Estimated by a model fitted to DFT

| compound | method | remark | result |
|---|---|---|---|
| hexagonal TaS2(0001)/hexagonal Mg(0001) interface | ML-r²SCAN+rVV10 | - | separation work 1.5 J m⁻² |
| tetragonal NbTe4(110)/tetragonal TbPO4(100) interface | ML-r²SCAN+rVV10 | this method failed a lab check: work of separation | separation work 0.3 J m⁻² |
| Pnma TaVO5(101) on I41/amd TiO2(101) | ML-r²SCAN+rVV10 | - | separation work 0.4 J m⁻² |
| hexagonal Os(10-11)/cubic NbIr3(111) interface | ML-r²SCAN+rVV10 | - | separation work 6.2 J m⁻² |
| tetragonal TiAl(101)/cubic YbPd(111) interface | ML-r²SCAN+rVV10 | - | separation work 3.1 J m⁻² |
| rhombohedral KSmS2(10-14)/tetragonal CuBSe2(101) interface | ML-r²SCAN+rVV10 | - | separation work 0.7 J m⁻² |
| hexagonal VB2(10-11)/tetragonal TiAl(110) interface | ML-r²SCAN+rVV10 | - | separation work 3.7 J m⁻² |
| hexagonal Zr5Si3(0001)/cubic AlP(111)A interface | ML-r²SCAN+rVV10 | this method failed a lab check: work of separation | separation work 2.8 J m⁻² |
| orthorhombic SrZnO2(001)/tetragonal Bi2O2Se(101) interface | ML-r²SCAN+rVV10 | - | separation work 0.7 J m⁻² |
| P4132 Nb3Al2C(100) on Cmcm ZrSi2(010) | ML-r²SCAN+rVV10 | - | separation work 3.8 J m⁻² |
| Ta(110) on CeO2(110) (fluorite structure) | ML-r²SCAN+rVV10 | this method failed a lab check: a work of adhesion's change between two substrates | ideal work of separation (W_sep) 3 J m⁻² |
| cubic HgPo(110)/hexagonal Nb3Se4(10-10) interface | ML-r²SCAN+rVV10 | - | separation work 1.1 J m⁻² |
| cubic Lu2Sn2O7(110)/cubic CuI(110) interface | ML-r²SCAN+rVV10 | - | separation work 0.4 J m⁻² |
| cubic YbIn(100)/orthorhombic SrNbO3(010) interface | ML-r²SCAN+rVV10 | - | separation work 2 J m⁻² |
| cubic HoTl(111)/cubic Li2AgSb(110) interface | ML-r²SCAN+rVV10 | this method failed a lab check: work of separation | separation work 1.4 J m⁻² |
| tetragonal Ta2Si(211)/cubic KCl(100) interface | ML-r²SCAN+rVV10 | this method failed a lab check: work of separation | separation work 0.5 J m⁻² |
| hexagonal MoN(11-20)/hexagonal AuSn(0001) interface | ML-r²SCAN+rVV10 | - | separation work 2.2 J m⁻² |
| hexagonal YSi2(10-10)/tetragonal Hf3Ge2(111) interface | ML-r²SCAN+rVV10 | - | separation work 2.9 J m⁻² |
| monoclinic Ni3Sn4(001)/rhombohedral LaCuO2(11-20) interface | ML-r²SCAN+rVV10 | this method failed a lab check: work of separation | separation work 0.9 J m⁻² |
| I41/a SrZnF4(001) on P-3m1 MgO2H2(0001) | ML-r²SCAN+rVV10 | - | separation work 0.4 J m⁻² |
| Fe(110) on N-ended Ta2N(0001) (ε-Fe2N structure) | ML-r²SCAN+rVV10 | this method has passed no lab check, and failed one on pairs that react | ideal work of separation (W_sep) 3.3 J m⁻² |
| Na(110) deposited on V2C(111) | ML-r²SCAN+rVV10 | this method has passed no lab check, and failed one on pairs that react | ideal work of separation (W_sep) 1.2 J m⁻² |
| P21/m Ta2Se3(10-1) on P42/nmc HfO2(100) | ML-r²SCAN+rVV10 | this method failed a lab check: work of separation | separation work 0.9 J m⁻² |
| P63/mmc Ti2AlN(0001) on I4/mmm MoSi2(110) | ML-r²SCAN+rVV10 | - | separation work 5.1 J m⁻² |
| I4/mmm MoSi2(110) on F-43m ZnS(111)A | ML-r²SCAN+rVV10 | this method failed a lab check: work of separation | separation work 1.1 J m⁻² |
| orthorhombic Ru4Si3(001)/orthorhombic LaBO3(100) interface | ML-r²SCAN+rVV10 | this method failed a lab check: work of separation | separation work 1.3 J m⁻² |
| Fm-3m Au(100) on P42/mnm MgSb2O6(100) | ML-r²SCAN+rVV10 | this method failed a lab check: work of separation | separation work 0.8 J m⁻² |
| tetragonal NbIr(101)/tetragonal Fe2B(101) interface | ML-r²SCAN+rVV10 | - | separation work 4.7 J m⁻² |
| cubic VTc(111)/orthorhombic Cu3Sn(001) interface | ML-r²SCAN+rVV10 | - | separation work 3.7 J m⁻² |
| P63mc ZnO(0001)B on Fm-3m CeO2(111) | ML-r²SCAN+rVV10 | - | separation work 1.7 J m⁻² |
| cubic HfC(100)/hexagonal ZnO(10-10) interface | ML-r²SCAN+rVV10 | this method failed a lab check: work of separation | separation work 1.6 J m⁻² |
| tetragonal HfGeO4(001)/rhombohedral BaTiF6(01-12) interface | ML-r²SCAN+rVV10 | - | separation work 1.1 J m⁻² |